Surrogate-model predictions

With ML-estimated HSE06, we obtain for Cd substituting for In and I at a site normally held by O side by side in InGaZnO4 (P2/m) (an ordered alloy) (remark: shallow levels aren't counted) a +4/+2 level, VBM-referenced of 0.09 eV.

Calculations on Ag on Hf's site next to C on Hf's site in monoclinic HfO2 with surrogate HSE06 (remark: shallow levels aren't counted) yield a transition level above valence band (-5/-7) of 5.58 eV.